## CaSnO3(010) (Pnma)/CsPbBr3(110) (Pm-3m) interface, lattice match 3
ML-r2SCAN+rVV10 results
interfacial dipole: -0.93 eV

## YNiSb(100) (F-43m)/La2SiO5(010) (P21/c) interface
ML-r2SCAN+rVV10 results
interfacial dipole: 1.04 eV